Output of a DFT surrogate (not calculations):

Calculations on Sc4HfCSb [R3m] with ML-DFT-r2SCAN yield a states at Fermi level with spin-orbit coupling of 0.72 per eV per atom. Calculations on U2TiCo2 [C2/c, No. 15] with ML-DFT-r2SCAN yield a states at Fermi level with spin-orbit coupling of 1.23 per eV per atom.